These calculated values have been blurred a little, so none is exact.

Here the energy change on moving the impurity from the interior of GaAs to the interior of Al0.25Ga0.75As for Te incorporated on the As sublattice at the Al0.25Ga0.75As-on-GaAs(001) interface (areal density 1.56 × 10¹⁴ cm⁻²) is given by approximate HSE as -0.01 eV.
As for the Rh2Si–Si(100) interface, with La segregation (remark: this method failed its lab check), the p-type Schottky barrier height with approximate r2SCAN with HSE06 band edges comes out at 0.65 eV.
We consider the HfS3/MoSTe vdW heterojunction (remark: unreliable, as it has next to no gap; this method failed a lab check: barrier for holes), for which the approximate r2SCAN+rVV10 with HSE06 band edges barrier height for holes going from MoSTe to HfS3 is about 2.03 eV.
As for the (Ca_Ga–Mg_Ga) defect complex in wurtzite GaN (P63mc, hexagonal), the pairing energy for neutral defects (energy cost of separating the pair) with approximate HSE comes out at about 0.74 eV.
[approximate r²SCAN] The 3D migration energy barrier Em for migration of the tungsten interstitial in anatase TiO2 (I41/amd, tetragonal, charge state +6) (remark: In r2SCAN a form with the displaced host atom further from the guest, or the host further rearranged, lies up to 0.5 eV below the lowest compact form) is about 2.2 eV.
Question: For Sn on Hf's site next to interstitial N in monoclinic HfO2 (P21/c), what is the E(+1/0) - E_VBM in approximate HSE? Answer: about 2.6 eV.
Applied to Ca(OH)2 on HfSeS, approximate r2SCAN+rVV10 with HSE06 band edges gives the barrier height for electrons going from HfSeS to Ca(OH)2 as 3.40 eV.
We consider interstitial Li at the Si0.75Ge0.25/Si(110) interface (areal density 1.19 × 10¹⁴ cm⁻²) (remark: the alloy is an ordered stand-in), for which the approximate HSE E(impurity at interface) − E(impurity in bulk Si) is about 0.00 eV.
When a substitutional Sb impurity (Ge or Si site) at the Ge-on-Si(001) interface (areal density 1.69 × 10¹⁴ cm⁻²) is treated with approximate r²SCAN, the relative energy when substituting for Ge in the bulk-like region of Ge (main interface site = 0) is about 0.1 eV.
Note that the approximate HSE metastable E_CBM - E(0/-1) for the (F_O–F_O) defect complex in sinoite (Si2N2O) is 1.14 eV.
The approximate r²SCAN functional places the E(impurity at interface) − E(impurity in bulk Si) for interstitial Na at the Si0.5Ge0.5/Si(111) interface (areal density 1.95 × 10¹⁴ cm⁻²) (remark: the alloy is an ordered stand-in) at -0.2 eV.
The activation energy for diffusion that approximate r²SCAN assigns to diffusion of tungsten-site aluminum via tungsten vacancies in bcc W (Im-3m, cubic) is 4.73 eV.
If you need the pairing energy for neutral defects (energy cost of separating the pair) for Ge on La's site next to Hf on La's site in hexagonal La2O3 (P-3m1) (remark: the host may rearrange around Ge_La–Hf_La(0); a level of Hf_La(0) may be missing), approximate HSE gives 2.0 eV.
This section concerns AuSn on InGaAs2(001) (remark: this method failed its lab check), whose p-type Schottky barrier height in approximate r2SCAN with HSE06 band edges is about 0.61 eV.
Question: For the (Si_Sc–Si_Sc) defect complex in cubic Sc2O3 (Ia-3, cubic), what is the pairing energy for Fermi level in the middle of the gap (energy cost of separating the pair) in approximate HSE? Answer: about 0.55 eV.
We report the approximate r2SCAN (VASP, relaxed, spin orbit: False) impurity segregation energy from the bulk for In for Si in the film (site 1, with 3 Ti and 3 Si as neighbours) at a contact of amorphous Ti0.50Si0.50 on Si, sample 15 as about -1.68 eV.
Property: change in electron Schottky barrier height; system: Se for Si in the film (site 6, with 4 Ti and 2 Si as neighbours) at a contact of amorphous Ti0.50(Si,Ge)0.50 on Si0.5Ge0.5, wide sample 10; approximate r2SCAN (VASP, relaxed) value: about -0.24 eV.
